Formula; Method; Remark; Result
amorphous 95.3SiO2-4.7La2O3 (mol%); ML-DFT-r2SCAN; a learned potential made the glass; predicted band gap including tail states 4.76 eV
a-Ge21S54Si25; ML-DFT-HSE06; a learned potential made the glass; predicted band gap E_g excluding band-tail states 2.79 eV
a-Si10Sb13Te60S17; ML-r2SCAN+D3; a learned potential made the glass; predicted band gap E_g excluding band-tail states 1.13 eV
a-Sb20S66Te14; ML-r2SCAN+D3; a learned potential made the glass; predicted band gap E_g excluding band-tail states 1.20 eV
a-Ge7Sb10Te83; ML-r2SCAN+D3; a learned potential made the glass; predicted band gap E_g excluding band-tail states 0.87 eV
amorphous 29Al2O3-23.7La2O3-33.6SiO2-13.7MgO (mol%); ML-DFT-HSE06; a learned potential made the glass; predicted band gap including tail states 5.45 eV
amorphous Si91Y9 oxynitride with 38% N; ML-DFT-HSE06; a learned potential made the glass; predicted band gap including tail states 4.48 eV
a-La0.57Si0.26Al0.17O0.815N0.543; ML-DFT-HSE06; a learned potential made the glass; predicted band gap including tail states 3.66 eV
amorphous 40.8Al2O3-59.2SiO2 (mol%); ML-DFT-HSE06; a learned potential made the glass; predicted band gap including tail states 5.63 eV
amorphous Si15Ga10Se66S9; ML-r2SCAN+D3; a learned potential made the glass; predicted band gap E_g excluding band-tail states 1.67 eV
a-Si24As11S65; ML-DFT-HSE06; a learned potential made the glass; predicted band gap E_g excluding band-tail states 3.45 eV
amorphous Ge50As21Sb22Ga7; ML-DFT-HSE06; a learned potential made the glass; predicted band gap E_g excluding band-tail states 1.46 eV
a-As35Ge10Se55; ML-DFT-HSE06; a learned potential made the glass; predicted band gap E_g excluding band-tail states 2.21 eV
a-Si0.94Sr0.06O1.031N0.606; ML-DFT-r2SCAN; a learned potential made the glass; predicted band gap including tail states 3.47 eV
amorphous 34.5Al2O3-62.1SiO2-3.4Ta2O5 (mol%); ML-DFT-HSE06; a learned potential made the glass; predicted band gap including tail states 5.48 eV
a-Si0.71Y0.29O1.419N0.291; ML-DFT-r2SCAN; a learned potential made the glass; predicted band gap including tail states 3.87 eV
amorphous Si86Ti10Mg4 oxynitride with 39% N; ML-DFT-r2SCAN; a learned potential made the glass; predicted band gap including tail states 1.99 eV
amorphous 63.4SiO2-17.7Al2O3-14.6SrO-4.3Y2O3 (mol%); ML-DFT-HSE06; a learned potential made the glass; predicted band gap including tail states 5.63 eV
amorphous As8Si8Ge12Se36Te36; ML-DFT-HSE06; a learned potential made the glass; predicted band gap E_g excluding band-tail states 1.77 eV
a-Ge18Ga13S63Se6; ML-DFT-HSE06; a learned potential made the glass; predicted band gap E_g excluding band-tail states 2.69 eV
a-Si0.6Mg0.34Ti0.06O1.4N0.173; ML-DFT-r2SCAN; a learned potential made the glass; predicted band gap including tail states 2.77 eV
a-Si20As20S60; ML-DFT-HSE06; a learned potential made the glass; predicted band gap E_g excluding band-tail states 3.18 eV
a-Si53Ga12S27Te8; ML-r2SCAN+D3; a learned potential made the glass; predicted band gap E_g excluding band-tail states 1.62 eV
amorphous As29S27Se44; ML-DFT-HSE06; a learned potential made the glass; predicted band gap E_g excluding band-tail states 2.39 eV
amorphous 96SiO2·4TiO2; ML-DFT-HSE06; a learned potential made the glass; predicted band gap including tail states 5.76 eV
a-Si0.8Ta0.2O1.05N0.7; ML-DFT-r2SCAN; a learned potential made the glass; predicted band gap including tail states 2.33 eV
amorphous Ge21Sb19Se44Te16; ML-DFT-HSE06; a learned potential made the glass; predicted band gap E_g excluding band-tail states 1.78 eV
amorphous Ge46Ta9Te21S24; ML-DFT-HSE06; a learned potential made the glass; predicted band gap E_g excluding band-tail states 1.60 eV
amorphous Sb69Mg27Sc4 oxynitride with 39% N; ML-DFT-HSE06; a learned potential made the glass; predicted band gap including tail states 2.69 eV
amorphous Ga58La33Ti9 oxide; ML-DFT-r2SCAN; a learned potential made the glass; predicted band gap including tail states 3.59 eV
a-Si0.57La0.33Y0.1O1.53N0.17; ML-DFT-r2SCAN; a learned potential made the glass; predicted band gap including tail states 3.87 eV
amorphous Al73Sb21Mg6 oxide; ML-DFT-r2SCAN; a learned potential made the glass; predicted band gap including tail states 3.32 eV